Surrogate-model predictions

## P63/mmc Dy (10-10)/Fm-3m LiF (100) junction
estimated r2SCAN+rVV10 results
remark: this method failed a lab check: work of separation
ideal work of separation: 0.55 J m-2

## P63/mmc Ti2AlN (10-10)/Cmcm NbB (010) junction
estimated r2SCAN+rVV10 results
ideal work of separation: 2.49 J m-2

## Pnma Nb2C (100)/P-3m1 SnS2 (0001) junction
estimated r2SCAN+rVV10 results
remark: this method failed a lab check: work of separation
ideal work of separation: 2.93 J m-2

## I4/mmm In (101)/Pnma SrNbO3 (010) junction
estimated r2SCAN+rVV10 results
ideal work of separation: 1.15 J m-2